Approximate values from a learned model for known or invented materials

- PtHfO4 in Cmmm: ML-r2SCAN shifted to the HSE06 gap index of refraction at 589 nm 2.47
- BaGe$_2$Se$_4$ in No. 1: ML-r2SCAN+rVV10 shifted to the HSE06 gap index of refraction at 589 nm 3.01
- Na$_4$P$_2$S$_6$ in No. 12: ML-r2SCAN shifted to the HSE06 gap index of refraction at 589 nm 2.11
- Cr$_3$Mn$_3$Mo$_2$O$_{16}$ in No. 1: ML-r2SCAN+U shifted to the HSE06 gap index of refraction at 589 nm 2.75
- AcBiRb$_2$Se$_4$ in No. 10: ML-r2SCAN shifted to the HSE06 gap+SOC index of refraction at 589 nm 3.11
- AsCa$_2$O$_6$Ru in No. 11: ML-r2SCAN+U shifted to the HSE06 gap index of refraction at 589 nm 2.80
- BiMg$_2$NbO$_8$ in No. 65: ML-r2SCAN shifted to the HSE06 gap index of refraction at 589 nm 2.42
- AgCuO$_4$P in No. 82: ML-r2SCAN shifted to the HSE06 gap index of refraction at 589 nm 2.16
- NaSn(C$_2$O$_4$)F·H$_2$O in No. 2: ML-r2SCAN+rVV10 shifted to the HSE06 gap index of refraction at 589 nm 1.73
- As$_{10}$H$_{18}$N$_4$Se$_2$ in No. 11: ML-r2SCAN+rVV10 shifted to the HSE06 gap index of refraction at 589 nm 2.46
- C20H24UN2O4 in P-1: ML-r2SCAN+rVV10 shifted to the HSE06 gap index of refraction at 589 nm 1.79
- F$_6$PdSn in No. 148: ML-r2SCAN shifted to the HSE06 gap index of refraction at 589 nm 1.58